Nb3Sn on Ga2AsP(001); ML-DFT (r2SCAN); specific interface energy γi: 0.41 J m⁻²